Machine-learning estimates, not calculations

1. TmTl(110) on GdAlO3(110): surrogate r2SCAN+rVV10 (remark: this method failed a lab check: work of separation) work of separation W_sep 1.85 J/m2
2. P4/mmm TiAlN2(001) [rock salt (100)] on P4/nmm BiOBr(001): surrogate r2SCAN+rVV10 (remark: this method failed a lab check: work of separation) work of separation W_sep 0.83 J/m2
3. PdGe(101) on BeF2(10-11): surrogate r2SCAN+rVV10 (remark: this method failed a lab check: work of separation) work of separation W_sep 0.48 J/m2
4. R-3m Ba3P2O8(0001) on Pna21 BeSiN2(100): surrogate r2SCAN+rVV10 work of separation W_sep 1.46 J/m2
5. WC(10-10) on Bi2Ru2O7(100): surrogate r2SCAN+rVV10 work of separation W_sep 1.61 J/m2
6. TbNiSb(100) on Sr2TiO4(001): surrogate r2SCAN+rVV10 work of separation W_sep 1.15 J/m2
7. NaRhO2(0001) on SrP(10-10): surrogate r2SCAN+rVV10 work of separation W_sep 0.59 J/m2
8. I-42d CuInS2(103) on Ibam SiS2(100): surrogate r2SCAN+rVV10 work of separation W_sep 0.28 J/m2
9. HfMo2(100) on BiGaO3(001): surrogate r2SCAN+rVV10 (remark: this method failed a lab check: work of separation) work of separation W_sep 3.24 J/m2
10. LiCl(100) on Cu3NbS4(100): surrogate r2SCAN+rVV10 work of separation W_sep 0.45 J/m2
11. Pmmn Cu3Al(021) on P6/mmm ThIr5(10-10): surrogate r2SCAN+rVV10 work of separation W_sep 4.28 J/m2
12. P63/mmc Os(0001) on P63/mmc WSe2(0001): surrogate r2SCAN+rVV10 (remark: this method failed a lab check: work of separation) work of separation W_sep 1.04 J/m2
13. VTc(100) on NaRhO2(10-14): surrogate r2SCAN+rVV10 (remark: this method failed a lab check: work of separation) work of separation W_sep 4.83 J/m2
14. C2/c Ta6S(001) on C2/c NdNbO4(010): surrogate r2SCAN+rVV10 (remark: this method failed a lab check: work of separation) work of separation W_sep 1.93 J/m2
15. NiSi(001) on CaO(100): surrogate r2SCAN+rVV10 (remark: this method failed a lab check: work of separation) work of separation W_sep 1.47 J/m2
16. BaSb2O6(10-11) on GaF3(01-12): surrogate r2SCAN+rVV10 work of separation W_sep 0.89 J/m2